CsKNaBP₂ (space group #129), V_{B} defect, growth conditions giving the lowest defect formation energy by ML-r2SCAN with HSE06 band edges (remark: further charges may be stable) → formation energy (EF = Eg/2) 1.00 eV
SrCa₃Te₄ (space group #65), (021) facet by an ML model of the study of adsorption in HSE06 (starting from r2SCAN's structures) → HSE06 adsorption energy of F 0.28 eV